# Neural-network predictions for possibly hypothetical materials

At the ML-DFT (r2SCAN) level, Ti$_{0.56}$Ba$_{0.44}$O$_{1.56}$ glass (remark: a learned potential made the glass) shows a zero-frequency dielectric constant of 17.
At the ML-r2SCAN+U+rVV10 level, AgF$_4$O$_2$ [P$\bar{1}$] shows a formation enthalpy of -0.7 eV atom⁻¹.
According to ML-r2SCAN+U, CoF$_5$Fr$_2$ [Pmmm] has a modulus of rigidity of 13 GPa.
According to ML-r2SCAN+rVV10, C$_{0.6}$Si$_{0.28}$B$_{0.12}$ glass (ρ = 2.982 g/cm³) (remark: a learned potential made the glass) has a formation energy per atom of 0.4 eV atom⁻¹.
According to ML-r2SCAN+rVV10 with HSE06 band edges, an AuZn(110) (Pm$\bar{3}$m)/HfO$_2$(10$\bar{1}$) (P2$_1$/c) stack, fit 4 (remark: this method failed a lab check) has an n-type Schottky barrier height of 2.2 eV.
According to ML-DFT (r2SCAN), a neutral Au vacancy in Au$_5$ScZn$_4$ [P4/mmm] (Au-rich) has a formation energy of 0.6 eV.
At the ML-r2SCAN, from the Fermi surface level, YPdAs [P-62m] shows a directionally averaged Drude plasma energy of 1.2 eV.
At the ML-DFT (r2SCAN) level, Ni2GeAl4 [R-3m] shows a formation enthalpy of -0.4 eV atom⁻¹.
At the ML-r2SCAN+rVV10 level, Br$_6$Cs$_2$NaSb [I4$_1$/a] shows an effective mass of holes of 2.5 m_0.
At the ML-r2SCAN+rVV10 level, monolayer Bi2Se3 on Al(100) shows an unrelaxed separation energy per unit area of 0.6 J m-2.
At the ML-DFT (r2SCAN) level, Au$_6$BiLa$_{12}$ [Im$\bar{3}$] shows a Drude plasma energy ħΩ_p of 1.8 eV.
According to ML-DFT (r2SCAN), Pd$_9$Sb$_2$W [P4/mmm] has a compression modulus of 176 GPa.